# Properties predicted by machine learning for materials that may not exist (not simulated directly)

ML-r²SCAN predicts that C7Ge3Hf19 (P-31m, #162) has an α_V/3 at 300 K of 6.4 ppm/K.
ML-r²SCAN predicts that As2Pd7TiVZn2(101) (I4/mmm, #139) has a vacuum work function of 4.67 eV.
ML-r2SCAN+rVV10 gives BBi2O6Tl (Cc, #9) a shear modulus of 35.5 GPa.
ML-r²SCAN predicts that RbAlSe2 (I4/mcm) has a r2SCAN electronic dielectric constant of 4.18.